## a-Co25Fe33P26Sn16
ML-r²SCAN results
remark: a learned potential made the glass
density ρ: 7.27 g/cm^3

## Sc3Ni4P4 [Immm, #71]
ML-GGA-PBEsol results
shear modulus of elasticity: 97 GPa

## Sc6CoRh5 [Immm]
ML-r²SCAN results
predicted Eg: 0.00 eV

## NbCuP [Pnma, #62], (0 0 1) facet
ML-r²SCAN results
workfunction: 4.48 eV

## potassium metagermanate [P-1, #2], (1 -1 0) facet
ML-r²SCAN results
ionization potential: 4.36 eV

## Sr4PbAs4 [P-43n], (110) surface, from the bulk band edges
ML-r²SCAN results
ionization potential: 3.34 eV

## BaSr2CaPd [P4/mmm, #123]
ML-r²SCAN results
shear modulus of elasticity: 11.9 GPa

## Pd3Al3Sn2 [Cmcm, #63]
ML-r²SCAN results
predicted Eg: 0.00 eV

## YAu2Zn2 [I4/mmm, #139]
ML-r²SCAN results
shear modulus of elasticity: 19.0 GPa

## CaNiFe6 [P4/mmm, #123], (1 0 2) facet
ML-r²SCAN results
workfunction: 3.65 eV

## NaLiBi2Se4 [R-3m, #166], (10-11) facet, from the bulk band edges
ML-r2SCAN+rVV10 results
ionization potential: 4.90 eV

## SrCaAl8Ga2Rh2O2 [P3]
ML-r²SCAN results
bulk elastic modulus: 90 GPa

## melt-quenched amorphous Ge0.84Sc0.16O1.92
ML-r2SCAN+rVV10 results
remark: a learned potential made the glass
Young's modulus: 57 GPa

## Pt2ZrO6 [P42/mnm, #136]
ML-r2SCAN, quasi-harmonic to first order results
mean linear thermal expansion coefficient at 300 K from r2SCAN: 2.5 ppm/K

## CsAgZnGeP4 [I-4]
ML-HSE results
predicted Eg: 1.58 eV

## CrCu2S4 (2L)
ML-r2SCAN+rVV10 results
remark: this method failed a lab check
ideal work of separation: 0.321 J m⁻²

## Cu7TeGe [Cm, #8], (0 0 1) facet
ML-RPBE results
DFT-RPBE adsorption energy E_ads of N: 1.69 eV

## C5H9EuN2O8 [C2221]
ML-r2SCAN+rVV10 results
shear modulus of elasticity: 13.5 GPa

## Th3CeO8 [Pm-3m, #221], (1 1 1) facet
ML-r²SCAN results
E_surf: 0.94 J m⁻²

## CsPb26Se26F [Fm-3m]
ML-r²SCAN results
ΔHf: -0.72 eV/atom

## KB4CN3 [Pmm2, #25]
ML-r²SCAN results
high-frequency dielectric constant ε∞ (r2SCAN): 4.80

## BNO4 [Cmcm, #63], V_B defect, Δμ at the growth limit of lowest defect ΔHf
ML-r2SCAN with HSE06 band edges results
remark: further charges may be stable
formation energy for EF in the middle of the band gap: 4.31 eV

## Cu2MgSiTe4 [I-42m]
ML-r²SCAN results
electron effective mass: 0.41 mₑ

## LiCrSiO4 [P4122], (110) surface
ML-r2SCAN+U+rVV10 results
ionization potential: 5.42 eV